Estimates, from a fitted model

# ML-estimated fundamental gap [electronvolts]; ML-estimated volume per atom [Å³]; ML-estimated formation enthalpy [eV per atom]; ML-estimated Debye temperature [kelvin]; ML-estimated bulk modulus [GPa]
Ba2MoO5 (C2/m) | 3.55 16.23 -2.8 301 62
GaNaS<sub>4</sub>Sn | 2.78 25.2 -0.9 211 23
ordered Ca<sub>1.5</sub>Sr<sub>1.5</sub>ZrO<sub>6</sub> | 4.66 14.36 -3.3 481 110
Eu<sub>0.5</sub>La<sub>0.5</sub>CrO<sub>3</sub> (#62) | 1.88 11.45 -3.1 496 180
Tl<sub>3</sub>GaSe<sub>3</sub> | 1.33 28.7 -0.49 128 20
DyH<sub>2</sub>NO<sub>5</sub> | 4.62 9.99 -1.6 357 57
Cd<sub>2</sub>SeI<sub>2</sub> | 2.48 32.7 -0.69 133 23
Gd(AgS)<sub>3</sub> | 1.76 21.1 -0.9 198 61